Compound, Method, Density [g cm⁻³]
amorphous Ru37Sr32Si31 oxide, an ML model of a learned potential, 3.96